Estimates for ideal, clean interfaces

ML-r²SCAN+rVV10 gives P-6m2 NbN(10-12) on Pm-3m ScAl3(110) a work of separation (WoS) of 3.37 J m-2.

ML-r²SCAN+rVV10 gives the orthorhombic Nb₃B₄(001)/orthorhombic VB(010) interface a work of separation (WoS) of 4.94 J m-2.

ML-r²SCAN+rVV10 predicts that R-3m Bi3Se4(0001) on Fm-3m MgO(100) (remark: this method failed a lab check: work of separation) has a work of separation (WoS) of 0.26 J m-2.

ML-r²SCAN+rVV10 gives P63/mmc Zr(0001) on Fm-3m Au(100) a work of separation (WoS) of 4.15 J m-2.

ML-r²SCAN+rVV10 gives the SiO₂(001) (I-42d)/monoclinic ScNbO₄(010) interface a work of separation (WoS) of 2.38 J m-2.

ML-r²SCAN+rVV10 gives the cubic LaRh₂(100)/cubic C(100) interface (remark: this method failed a lab check: work of separation) a work of separation (WoS) of 4.84 J m-2.

ML-r²SCAN+rVV10 predicts that P63/mmc AuSn(10-10) on I4/mcm SrS2(112) (remark: this method failed a lab check: work of separation) has a work of separation (WoS) of 0.8 J m-2.

ML-r²SCAN+rVV10 predicts that Fd-3m NdMg2(110) on R-3m RbLuSe2(10-14) (remark: this method failed a lab check: work of separation) has a work of separation (WoS) of 0.84 J m-2.

ML-r²SCAN+rVV10 gives the full-Heusler Co₂MnGe(110)/orthorhombic Sc₂Se₃(001) interface (remark: this method failed a lab check: work of separation) a work of separation (WoS) of 1.48 J m-2.

ML-r²SCAN+rVV10 gives P63/mmc InSe(0001) on I-42d CaGeN2(100) a work of separation (WoS) of 0.48 J m-2.

ML-r²SCAN+rVV10 predicts that the tetragonal TaO₂(100)/MgCu2-type YNi₂(111) interface has a work of separation (WoS) of 2.14 J m-2.

ML-r²SCAN+rVV10 predicts that the ζ-Fe2N-type W₂C(101)/tetragonal CuAu(110) interface has a work of separation (WoS) of 3.61 J m-2.